Estimates, from a fitted model

The ML-estimated direct bandgap of C2Na2Rh at room temperature is 1.7 electronvolts.